Estimated by a model fitted to DFT

At the surrogate HSE06 level, a N_O substitution next to a Mn atom at an interstitial site in β-Ga2O3 shows a binding energy (positive if they attract) (N_O(-1) + Mn_i(+2) → N_O–Mn_i(+1)) of 1.43 eV.
According to ML-hybrid DFT (HSE06), a pair made of a Zn vacancy defect and a vanadium interstitial defect in OZn has an E_bind (positive = bound) for (Vac_Zn-vanadium_i)^{+1} from Vac_Zn^{-2} + vanadium_i^{+3} of 5.04 eV.
At the estimated HSE06 level, substitutional Fe on the Al sublattice paired with Sc replacing a La atom in rhombohedral perovskite LaAlO3 shows a neutral-state association energy of 0.12 eV.
At the ML-HSE06 level, a Be atom occupying a Hf site paired with F in place of one O atom in monoclinic HfO2 shows a binding energy (positive if they attract) (Fermi level at mid-gap) of 1.17 eV.
At the ML-estimated HSE06 level, a complex of Ge on the Ga site and P on the Ga site in wurtzite GaN shows a binding energy with the Fermi level at mid-gap of -0.94 eV.
At the ML-estimated HSE06 level, the nearest-neighbour pair of Y at a site normally held by C and substitutional N on the C site in cubic diamond (C) shows a binding energy of the +1 complex of 2.98 eV.
According to ML-estimated HSE06, Be on Ga's site next to Zr on Ga's site in CuAu-I ordered InGaAs2 (an ordered alloy) has a binding energy of the neutral pair of 0.93 eV.
At the ML-HSE06 level, a nearest-neighbor pair of an extra, interstitial iron atom and an indium vacancy in InGaZnO4 (P2/m) (an ordered alloy) shows a neutral-state association energy of 6.45 eV.
At the ML-HSE06 level, Na on the In sublattice as a nearest neighbour of Nb on the In sublattice in cubic In2O3 shows a reaction energy gain for Na_In(0) + Nb_In(+2) → Na_In–Nb_In(+2) of 0.6 eV.
According to ML-predicted HSE06, a F_i interstitial beside Se replacing an O atom in zircon-type ZrSiO4 has a binding energy (positive if they attract) (between neutral defects) of 1.19 eV.
At the ML-HSE06 level, the 1NN complex of Be on the Ga sublattice with a single Re atom replacing Ga in zinc-blende GaP (F-43m) shows a binding energy (positive if they attract) (Be_Ga(-1) + Re_Ga(+2) → Be_Ga–Re_Ga(+1)) of 0.64 eV.
At the ML-estimated HSE06 level, As on Al's site next to Li on Al's site in alpha-Al2O3 (R-3c) shows an energy lowering upon pairing, As_Al(+2) + Li_Al(-2) → As_Al–Li_Al(0) of 2.06 eV.